Approximate values from a learned model for known or invented materials (not simulated directly):

Sr2CaGaN3 [#2], La_Sr defect, in the growth that favours it most | ML-r2SCAN with HSE06 band edges (remark: further charges may be stable) | formation energy with Fermi level in mid gap -0.16 eV
TiCuHg3Se2F5 [#129], F_Se defect, in the growth that favours it most | ML-r2SCAN with HSE06 band edges (remark: further charges may be stable) | formation energy with Fermi level in mid gap 0.97 eV